Learned estimates of DFT results (not calculations).

Calculations on magnesium tellurite (P-31c, No. 163) with ML-HSE06 yield an estimated E_gap of 4.4 eV. Calculations on Mg3GeAs2F4 (P-3m1) with ML-HSE06 yield an estimated E_gap of 0.7 eV. With ML-PBEsol+U, we obtain for ZnGaCrO4 (P1) an electronic contribution to the dielectric constant of 4.8. Calculations on Y2Ge2O7 (P21/m) with ML-r2SCAN yield an electronic contribution to the dielectric constant of 3.4. With ML-r2SCAN, we obtain for LaMgGaGe2 (P3m1, No. 156) an electrical resistivity at 300 K of 75 μΩ·cm. With an ML model of a dielectric-dependent hybrid + spin-orbit coupling, we obtain for a β-In0.5Al0.5GaO3/β-Ga0.5Al1.5O3 heterostructure, coherently strained to (001)-oriented β-Ga2O3 (remark: this method failed a lab check) a CBM of β-Al1.5Ga0.5O3 relative to β-Al0.5In0.5GaO3 of 1.3 eV. Calculations on the point defect Vac_Ag (q = 0) in Ag2MgGeTe4 (I-4, No. 82) (silver chemical potential at its upper limit) with ML-r2SCAN+rVV10 yield a defect formation energy of 0.5 eV. Calculations on BaPt on amorphous ZrO2 with ML-r2SCAN (remark: a learned potential made the glass) yield a work per unit area to separate the interface without relaxation of 2.0 J/m2.